ML estimates for possibly hypothetical materials (not calculations):

With ML-r2SCAN, we obtain for Sc3Pt3Al8 [C2/m] an electronic density of states at the Fermi level N(E<sub>F</sub>) of 0.382 per eV per atom.